Crystal	Functional	Remark	Interface separation energy [J m⁻²]
Ru (0001) in contact with Co2Si-structured Ni2Si (210)	ML-r2SCAN+rVV10	this method failed a lab check	4.59
K (110) in contact with spinel-structured ZnGa2O4 (001)	ML-r2SCAN+rVV10	this method failed a lab check	0.90